| Formula | Space group | Functional | Electron polaron stabilization energy [meV] |
|---|---|---|---|
| K₅BeZnP₃ | Pban | ML-r2SCAN+rVV10 and r2SCAN | 39 |
| C₂H₈Co₂O₈P₂ | P2₁/c | ML-r2SCAN | 271 |
| Na₈CdGe₇B₄₈ | R3̄ | ML-r2SCAN | 38 |
| C₃H₁₂GaP | P2₁/m | ML-r2SCAN+rVV10 and r2SCAN | 79 |
| barium hexathiohypodiphosphate (Ba₂P₂S₆) | P2₁/c | ML-r2SCAN+rVV10 and r2SCAN | 76 |
| YAsF8 | P21/m | ML-r2SCAN | 254 |
| Ca2LaSbSe3S3 | R3 | ML-r2SCAN | 38 |
| LiMgAlS3 | I-4 | ML-r2SCAN+rVV10 and r2SCAN | 63 |
| CaAlNpO6 | P-31c | ML-r2SCAN | 296 |
| Ag₂ZnSnOS₃ | I2₁2₁2₁ | ML-r2SCAN+rVV10 and r2SCAN | 15 |
| Te3SO8 | P-1 | ML-r2SCAN+rVV10 and r2SCAN | 190 |
| Mg5(AsO4)3Br | P63/m | ML-r2SCAN | 126 |
| Rb6ZnS4 | P63mc | ML-r2SCAN+rVV10 and r2SCAN | 53 |
| Ba₅(AsO₄)₃F | P1̄ | ML-r2SCAN | 137 |
| HfCu2Ag2Se4 | Cmm2 | ML-r2SCAN | 7 |
| Li₆AlInAg₂O₁₀ | Pbcn | ML-r2SCAN | 149 |